Estimated by a model fitted to DFT

Q: What does ML-estimated r²SCAN+rVV10 give for Pm-3m UO3(100) covered by I4_1/amd Mo2N(001) (remark: this method failed a lab check: work of separation)?
A: The separation work is 2.57 J/m2.

Task: estimate the ML-estimated r²SCAN+rVV10 result for Fm-3m Cu(100) on P6/mmm LaZn5(10-10).
Answer: separation work 2.76 J/m2

Task: estimate the ML-estimated r²SCAN+rVV10 result for Fddd TiSi2(001) covered by C2/m TiO(20-1).
Answer: separation work 2.68 J/m2

Task: estimate the ML-estimated r²SCAN+rVV10 result for Imm2 Cu2GeTe3(010) on I4/mmm ZrAl3(101).
Answer: separation work 1.61 J/m2